Properties predicted by machine learning for real and hypothetical materials:

## tantalum carbide (100)/zinc selenide (111)A Schottky contact, lattice match 2
ML-r2SCAN+rVV10 with HSE06 band edges results
remark: this method failed a lab check
electron barrier height: 0.90 eV

## Nb(110) on SrO-ended SrTiO3(001) (cubic perovskite structure)
ML-r2SCAN+rVV10 results
remark: this method failed a lab check
work of separation (WoS): 1.24 J/m²